Values estimated by a neural network for possibly hypothetical materials:

With ML-r²SCAN+rVV10 with HSE06 band edges, we obtain for monolayer WSSe (S side down) on HfSiS (remark: this method failed a lab check) a Schottky barrier Φn of 0.79 eV.
Calculations on monolayer HfS2 on Td-WTe2 with ML-r²SCAN+rVV10 with HSE06 band edges (remark: this method failed a lab check) yield a Schottky barrier Φn of 0.24 eV.
With ML-r²SCAN+rVV10 with HSE06 band edges, we obtain for the Ti₂CCl₂–ML PtS₂ interface (remark: this method failed a lab check) a Schottky barrier Φn of 0.49 eV.
Calculations on the Pd(111)–ML GaS interface with ML-r²SCAN+rVV10 with HSE06 band edges (remark: this method failed a lab check) yield a Schottky barrier Φn of 1.16 eV.
With ML-r²SCAN+rVV10 with HSE06 band edges, we obtain for the NiSi₂(110)–ML PtS₂ interface (remark: this method failed a lab check) a Schottky barrier Φn of 0.90 eV.
Calculations on monolayer Bi2Te3 on Ru(11-20) with ML-r²SCAN+rVV10 with HSE06 band edges (remark: this method failed a lab check) yield a Schottky barrier Φn of -0.52 eV.
Calculations on the Pd(110)–ML ZrS₃ interface with ML-r²SCAN+rVV10 with HSE06 band edges (remark: this method failed a lab check) yield a Schottky barrier Φn of 0.47 eV.
Calculations on the Pt(111)–ML Bi₂Te₃ interface with ML-r²SCAN+rVV10 with HSE06 band edges (remark: this method failed a lab check) yield a Schottky barrier Φn of -0.46 eV.